Estimates for ideal, clean interfaces

ML-predicted r2SCAN+rVV10 run on Pm-3m NbRh3(110) on C2/c BiO2(100) (remark: this method failed a lab check: work of separation) finished: work of separation (WoS) = 3.85 J/m²
ML-predicted r2SCAN+rVV10 run on RbLaS2(0001) (R-3m) deposited on aluminum carbide (0001) (R-3m) finished: work of separation (WoS) = 0.22 J/m²
ML-predicted r2SCAN+rVV10 run on nickel nitride (0001) (P6_322) deposited on ThIr5(0001) (P6/mmm) finished: work of separation (WoS) = 4.99 J/m²
ML-predicted r2SCAN+rVV10 run on P63mc Ru7B3(0001) on R-3m La2GeI2(0001) (remark: this method failed a lab check: work of separation) finished: work of separation (WoS) = 0.89 J/m²
ML-predicted r2SCAN+rVV10 run on tantalum digermanide (10-10) (P6_222) deposited on V3B2(110) (P4/mbm) finished: work of separation (WoS) = 4.28 J/m²
ML-predicted r2SCAN+rVV10 run on hafnium dodecaboride (111) (Fm-3m) deposited on ZrW2(111) (Fd-3m) finished: work of separation (WoS) = 7.88 J/m²
ML-predicted r2SCAN+rVV10 run on potassium(110)/tugarinovite-structured molybdenum dioxide (100) (remark: this method has passed no lab check, and failed one on pairs that react) finished: interfacial cleavage energy = 1.05 J/m²
ML-predicted r2SCAN+rVV10 run on ThRh3(100) (Pm-3m) deposited on trititanium aluminide (0001) (P6_3/mmc) finished: work of separation (WoS) = 5.68 J/m²
ML-predicted r2SCAN+rVV10 run on ruthenium aluminide (100) (Pm-3m) deposited on zirconium disilicide (001) (Cmcm) finished: work of separation (WoS) = 6.14 J/m²
ML-predicted r2SCAN+rVV10 run on magnesium oxide (100) (Fm-3m) deposited on zinc germanium nitride (010) (Pna2_1) finished: work of separation (WoS) = 0.86 J/m²
ML-predicted r2SCAN+rVV10 run on R-3c InF3(10-14) on R-3c InBO3(10-14) finished: work of separation (WoS) = 2.17 J/m²
ML-predicted r2SCAN+rVV10 run on aluminum(111) (Fm-3m) deposited on CaAg(010) (Cmcm) finished: work of separation (WoS) = 1.49 J/m²
ML-predicted r2SCAN+rVV10 run on P63/mmc LaSeF(10-10) on R-3m RbTbSe2(10-11) finished: work of separation (WoS) = 0.58 J/m²
ML-predicted r2SCAN+rVV10 run on barium triselenide (100) (P-42_1m) deposited on indium phosphide (111)A (F-43m) finished: work of separation (WoS) = 1.01 J/m²
ML-predicted r2SCAN+rVV10 run on CoAl(110) on Ta3N5(011) (pseudobrookite structure) (remark: this method failed its lab check) finished: interfacial cleavage energy = 1.64 J/m²
ML-predicted r2SCAN+rVV10 run on C2/c LaNbO4(110) on I41/amd NbBO4(110) finished: work of separation (WoS) = 0.69 J/m²
ML-predicted r2SCAN+rVV10 run on ditantalum boride (101) (I4/mcm) deposited on Sr2ZnN2(001) (I4/mmm) (remark: this method failed a lab check: work of separation) finished: work of separation (WoS) = 2.78 J/m²
ML-predicted r2SCAN+rVV10 run on dimolybdenum carbide (111) (Pbcn) deposited on silver metagermanate (001) (P2_12_12_1) (remark: this method failed a lab check: work of separation) finished: work of separation (WoS) = 3.1 J/m²
ML-predicted r2SCAN+rVV10 run on tin(110) (I4_1/amd) deposited on carbon(100) (Fd-3m) (remark: this method failed a lab check: work of separation) finished: work of separation (WoS) = 3.15 J/m²
ML-predicted r2SCAN+rVV10 run on Au(111) on N-ended Ta2N(11−21) (ε-Fe2N structure) (remark: this method has passed no lab check, and failed one on pairs that react) finished: interfacial cleavage energy = 1.52 J/m²
ML-predicted r2SCAN+rVV10 run on copper cadmium germanium selenide (001) (I-42m) deposited on praseodymium scandate (101) (Pnma) finished: work of separation (WoS) = 1.07 J/m²
ML-predicted r2SCAN+rVV10 run on dysprosium dihydride (110) (Fm-3m) deposited on zirconium disilicide (001) (Cmcm) finished: work of separation (WoS) = 1.83 J/m²
ML-predicted r2SCAN+rVV10 run on I4/mcm Ir3Si(001) on Pm-3n V3Si(100) finished: work of separation (WoS) = 5.81 J/m²
ML-predicted r2SCAN+rVV10 run on RuAl(110) on Li3PO4(110) (lithiophosphate structure) (remark: this method failed a lab check: a work of adhesion's change between two substrates) finished: interfacial cleavage energy = 0.53 J/m²